Properties predicted by machine learning for known or invented materials (not calculations)

- monoclinic SbBSeS3 (space group P21/c): ML-r2SCAN (remark: without LO-TO splitting) maximum zone-center phonon frequency (no LO-TO splitting) 853 1/cm
- tetragonal AuInHfO5 (space group P4212): ML-r2SCAN+rVV10 effective mass of electrons 1.97 m0
- monoclinic ScV3O9 (space group P21/m), vanadium self-interstitial, in the growth that favours it most: ML-r2SCAN with HSE06 band edges (remark: further charges may be stable) formation energy (E_F = E_g/2) 0.79 eV
- hexagonal Mo2Si (space group P-62m), (30-32)-oriented surface: ML-r2SCAN work function φ 4.38 eV